ML estimates for possibly hypothetical materials (not first-principles results).

crystal  symmetry  case  method  result
AgTlTeS  Cc  (31-1) surface, from the bulk band edges  ML-r2SCAN+rVV10  VBM depth below vacuum 5.19 eV
fcc aluminum  -  S as a dilute alloying solute  ML-r2SCAN  enthalpy of solution from the pure element 0.82 eV
Sc4Al2Te9  P3m1  (0001) surface, from the bulk band edges  ML-r2SCAN+rVV10  VBM depth below vacuum 5.25 eV
C18H32N8O6InS4  No. 2  -  ML-r2SCAN+rVV10  hole effective mass 14.9 m0